- triclinic C$_{24}$H$_{36}$Au$_3$NO$_2$ (P1, triclinic): ML-r2SCAN+rVV10 elastic shear modulus 4.42 GPa
- tetragonal Rb$_2$RhCuN (P4/mmm, tetragonal): ML-r2SCAN+rVV10 elastic shear modulus 21.3 GPa
- kesterite-type copper manganese tin sulfide: ML-r²SCAN elastic shear modulus 26.3 GPa
- orthorhombic Ca$_2$CoCuSn$_4$ (Amm2, orthorhombic): ML-r²SCAN elastic shear modulus 30.4 GPa
- monoclinic In$_2$SnTe$_5$ (C2, monoclinic): ML-r2SCAN+rVV10 elastic shear modulus 11.9 GPa
- tetragonal TiPd$_{12}$Bi$_3$ (P4/mmm, tetragonal): ML-r²SCAN elastic shear modulus 39.4 GPa
- Cr8GaGe3B8 (P4/mbm): ML-r²SCAN elastic shear modulus 142 GPa
- Ba6Sr4As5P5Pt30 (P-31m): ML-PBEsol elastic shear modulus 38.2 GPa
- orthorhombic BaBe$_4$CN$_2$ (Ima2, orthorhombic): ML-r²SCAN elastic shear modulus 82 GPa
- tetragonal Al<sub>4</sub>Ga<sub>4</sub>Cu<sub>4</sub>Ce (I4/mmm, tetragonal): ML-r²SCAN elastic shear modulus 62 GPa
- hexagonal Hf$_4$InC$_2$P (P$\bar{6}$m2, hexagonal): ML-r²SCAN elastic shear modulus 110 GPa
- trigonal NdTmW$_8$S$_{16}$ (P$\bar{3}$m1, trigonal): ML-r²SCAN elastic shear modulus 45.7 GPa